These calculated values have been blurred a little, so none is exact

formula & case & method & (0/−) CTL below the CBM [eV] \\
\hline
w-AlN & $\mathrm{Mg_{Al}}$–$\mathrm{v_{N}}$ center & approximate hybrid DFT (HSE06) & 0.62 \\